Surrogate-model predictions for materials that may not exist (not calculations).

[ML-r2SCAN] Rh4Ti3Zn (P4/mmm, No. 123): imaginary part of the dielectric constant due to interband transitions at 3 eV = 26
[ML-r2SCAN] AuLa4Te3 (Cmmm, No. 65): imaginary part of the dielectric constant due to interband transitions at 3 eV = 4.8